Learned estimates of DFT results for materials that may not exist (not calculations)

crystal; symmetry; functional; estimated band-gap energy [eV]
monoclinic ordered NbIrSn0.5Ge0.5; Pm, No. 6; ML-HSE06; 1.16
SrZn2MoN4; Pna21; ML-DD-r²SCANH with spin-orbit coupling; 3.47
tetragonal BRh2Ru; P4/mmm, No. 123; ML-HSE06; 0.00
rhombohedral Cl18CsKNb6Sr; R3, No. 146; ML-HSE06; 1.61